According to ML-r2SCAN, BaCa3Ge4P4 (#2) (at 300 K) has a 50% quantile of the κ_L-weighted phonon frequency distribution of 39.0 1/cm. According to ML-r2SCAN, SrZnSe2 (#62) (at 300 K) has a 50% quantile of the κ_L-weighted phonon frequency distribution of 44.1 1/cm. According to ML-r2SCAN+rVV10, BaSrZnAsP (#36) (at 300 K) has a 50% quantile of the κ_L-weighted phonon frequency distribution of 42.1 1/cm. According to ML-r2SCAN, Rb2B12H12 (#202) (at 300 K) has a 50% quantile of the κ_L-weighted phonon frequency distribution of 35.2 1/cm. At the ML-r2SCAN level, Li2HgSiSe4 (I-42m) (at 300 K) shows a 50% quantile of the κ_L-weighted phonon frequency distribution of 25.2 1/cm. At the ML-r2SCAN+U level, Ni(BF4)2 (#15) (at 300 K) shows a 50% quantile of the κ_L-weighted phonon frequency distribution of 45.6 1/cm. According to ML-r2SCAN, Lu2Sn2S7 (#227) (at 300 K) has a 50% quantile of the κ_L-weighted phonon frequency distribution of 31.2 1/cm. At the ML-r2SCAN level, Er2Sn2O7 pyrochlore (at 300 K) shows a 50% quantile of the κ_L-weighted phonon frequency distribution of 49.7 1/cm. At the ML-r2SCAN+rVV10 level, Cs5CaMn2Sb8N2 (#2) (at 300 K) shows a 50% quantile of the κ_L-weighted phonon frequency distribution of 21.5 1/cm. At the ML-r2SCAN+U level, NiYFeO4 (#74) (at 300 K) shows a 50% quantile of the κ_L-weighted phonon frequency distribution of 63.5 1/cm. According to ML-r2SCAN+rVV10, InGa3S4 (#186) (at 300 K) has a 50% quantile of the κ_L-weighted phonon frequency distribution of 60.5 1/cm. According to ML-r2SCAN, Ag2BeGa2S5 (Cm) (at 300 K) has a 50% quantile of the κ_L-weighted phonon frequency distribution of 36.4 1/cm. At the ML-r2SCAN level, Ca3Mg5BeSb5N (#2) (at 300 K) shows a 50% quantile of the κ_L-weighted phonon frequency distribution of 42.1 1/cm. According to ML-r2SCAN, Be3V2Hg3O11 (#166) (at 300 K) has a 50% quantile of the κ_L-weighted phonon frequency distribution of 47.2 1/cm. At the ML-r2SCAN level, MgZnTi2As4 (#82) (at 300 K) shows a 50% quantile of the κ_L-weighted phonon frequency distribution of 43.7 1/cm. According to ML-r2SCAN+U, RaFe2(P2O7)2 (#2) (at 300 K) has a 50% quantile of the κ_L-weighted phonon frequency distribution of 60.2 1/cm. According to ML-r2SCAN, Ca3B2O6 (#139) (at 300 K) has a 50% quantile of the κ_L-weighted phonon frequency distribution of 127 1/cm. At the ML-r2SCAN level, Ba7Si(BO3)6 (#148) (at 300 K) shows a 50% quantile of the κ_L-weighted phonon frequency distribution of 38.1 1/cm. According to ML-r2SCAN+rVV10, Mn2CrSbS6 (#2) (at 300 K) has a 50% quantile of the κ_L-weighted phonon frequency distribution of 46.3 1/cm. According to ML-r2SCAN+rVV10, Ba3CaSbAs2 (#5) (at 300 K) has a 50% quantile of the κ_L-weighted phonon frequency distribution of 29.3 1/cm. According to ML-r2SCAN, Y3ScGe4O14 (C2/m) (at 300 K) has a 50% quantile of the κ_L-weighted phonon frequency distribution of 60.8 1/cm. At the ML-r2SCAN level, MgCrO4 (#3) (at 300 K) shows a 50% quantile of the κ_L-weighted phonon frequency distribution of 73.5 1/cm. According to ML-r2SCAN+rVV10, HfZr2Mn9O24 (#8) (at 300 K) has a 50% quantile of the κ_L-weighted phonon frequency distribution of 69.3 1/cm. According to ML-r2SCAN, La3Bi5O8I4Cl4 (#2) (at 300 K) has a 50% quantile of the κ_L-weighted phonon frequency distribution of 35.6 1/cm.